Estimates from a network trained on simulations for possibly hypothetical materials (not simulated directly)

Crystal & Space group & Functional & Result \\
\hline
Au-Fe-In compound Au$_2$FeIn & F$\bar{4}$3m, No. 216 & ML-r²SCAN, quasi-harmonic to first order & mean linear thermal expansion at 300 K by r2SCAN 19.8 10⁻⁶/K \\
lanthanum indium carbide (La$_3$InC) & Pm$\bar{3}$m, No. 221 & ML-r²SCAN, quasi-harmonic to first order & mean linear thermal expansion at 300 K by r2SCAN 8.5 10⁻⁶/K \\
Ta$_7$TiGa$_{14}$Ni$_8$Rh$_7$ & P4/mmm, No. 123 & ML-r²SCAN & mean linear thermal expansion at 300 K 9.7 ppm/K \\
Ca-Ru-In-Sn compound Ca$_3$RuIn$_3$Sn$_2$ & P$\bar{6}$2m, No. 189 & ML-r²SCAN, quasi-harmonic to first order & mean linear thermal expansion at 300 K by r2SCAN 15.6 10⁻⁶/K \\
Ta3AsTe3 & P63/m & ML-r²SCAN, quasi-harmonic to first order & mean linear thermal expansion at 300 K by r2SCAN 9.2 10⁻⁶/K \\
NZP-type RbHf$_2$(PO$_4$)$_3$ & - & ML-r²SCAN & mean linear thermal expansion at 300 K 2.2 ppm/K \\
Hf3Ni2Si3 & Cmcm & ML-r²SCAN, quasi-harmonic to first order & mean linear thermal expansion at 300 K by r2SCAN 8.0 10⁻⁶/K \\
Pd-Ag compound Pd$_5$Ag$_2$ & R$\bar{3}$m, No. 166 & ML-r²SCAN & mean linear thermal expansion at 300 K 13.6 ppm/K \\
thallium iron chromium sulfide (TlFeCr$_4$S$_8$) & F$\bar{4}$3m, No. 216 & ML-r²SCAN & mean linear thermal expansion at 300 K 8.5 ppm/K \\
Y$_7$Si$_{14}$Ni$_3$Ir$_{24}$Pt$_6$ & P6$_3$/mmc, No. 194 & ML-r²SCAN, quasi-harmonic to first order & mean linear thermal expansion at 300 K by r2SCAN 7.4 10⁻⁶/K \\
barium gold antimonide (Ba$_2$Au$_3$Sb) & Pmm2, No. 25 & ML-r²SCAN+rVV10, quasi-harmonic to first order & mean linear thermal expansion at 300 K by r2SCAN 15.0 10⁻⁶/K \\
Ca-Ho-In-Bi compound Ca$_4$Ho$_5$In$_{14}$Bi$_4$ & P2/m, No. 10 & ML-r²SCAN, quasi-harmonic to first order & mean linear thermal expansion at 300 K by r2SCAN 16.8 10⁻⁶/K \\